- a-Zn$_{17}$Ge$_6$Te$_{77}$: ML-r2SCAN+rVV10 (remark: a learned potential made the glass) density (d) 5.5 g cm⁻³
- a-Ge$_9$P$_{11}$Te$_{57}$In$_{23}$: ML-r2SCAN+rVV10 (remark: a learned potential made the glass) density (d) 5.5 g cm⁻³
- a-Co$_{49}$B$_{29}$O$_{22}$: ML-r2SCAN meta-GGA (remark: a learned potential made the glass) density (d) 6.5 g cm⁻³
- amorphous 31.9Ta$_2$O$_5$-58.2SiO$_2$-9.9La$_2$O$_3$ (mol%): ML-r2SCAN+rVV10 (remark: a learned potential made the glass) density (d) 5.4 g cm⁻³
- amorphous 49.6In$_2$O$_3$-21.4Ga$_2$O$_3$-29.1HfO$_2$ (mol%): ML-r2SCAN+rVV10 (remark: a learned potential made the glass) density (d) 7.0 g cm⁻³
- amorphous Al62Sc23Ni15 oxide: ML-r2SCAN+rVV10 (remark: a learned potential made the glass) density (d) 3.5 g cm⁻³
- amorphous Co$_{63}$P$_{20}$Zr$_{13}$B$_4$ alloy: ML-r2SCAN meta-GGA (remark: a learned potential made the glass) density (d) 7.6 g cm⁻³
- a-Si$_{0.42}$P$_{0.29}$Zr$_{0.29}$O$_{0.921}$N$_{0.816}$: ML-r2SCAN+rVV10 (remark: a learned potential made the glass) density (d) 3.6 g cm⁻³